Estimates, from a fitted model

# ML-estimated heat of formation [eV atom⁻¹]; ML-estimated highest phonon frequency [wavenumbers]; ML-estimated bulk modulus B [GPa]; ML-estimated volume per atom V₀ [Å³]
OsTe = 0.00 220 140 19.6
Eu3Zn22 = -0.27 240 72 17.1
TaTi2 = -0.02 270 120 17.6
NaSr4W2N7 = -0.99 980 79 16.8
SiW3 = -0.13 350 300 14.7
Ta4Ni3Se10 = -0.75 280 50 20
MgSb = -0.37 240 42 27
BaBe(CO3)2 = -2.39 1600 53 12.3